Please note that all values here are machine-learned estimates of the indicated method's results, not actual calculations or measurements. Some random noise has been added.

Turning to the gold–hydrogen complex (Au_i–H_i) in corundum (Al2O3), the surrogate HSE pairing energy (energy cost of separating the pair) for neutral pair from neutral constituents amounts to 3.44 eV.
The work of separation (relaxed, with the impurity staying on whichever surface gives the lower energy) obtained with surrogate r2SCAN+rVV10 for an interface holding C at an areal density of 8.3 nm^-2 between RuAl (110) and rock salt-type VC (110) (remark: this method has passed no lab check, and failed one on pairs that react) is about 4.0 J/m2.
The interfacial work of separation for Pb (001)/anti-rutile-type Ti₂N (111) with a sheet density of 6.2e14 F atoms per cm² between film and substrate (remark: not checked against measurements), according to surrogate r²SCAN, is 0.05 J/m2.
Surrogate r²SCAN predicts the relaxed work of separation for Rh (111) bonded to cubic perovskite-type KTaO₃ (110) with P at a coverage of 0.73 ML in between (remark: not checked against measurements) to be 0.48 J/m2.
If you need the relaxed work of separation for a layer of TiAl (101) on a substrate of anti-CdI2-type Ta₂C (011̄2) with a sheet density of 1.1e15 O atoms per cm² sandwiched between them (remark: this method has passed no lab check, and failed one on pairs that react), surrogate r2SCAN+rVV10 gives 2.4 J/m2.
As for Au on Zn's site next to Be on Zn's site in ZnTe (F-43m), the association energy (neutral defects, energy released on pairing) with surrogate HSE comes out at about 0.4 eV.
